Crystal; Symmetry; Theory; Predicted E_gap [eV]
C2GaHf4Zn; No. 187; ML-DFT-r2SCAN; 0.00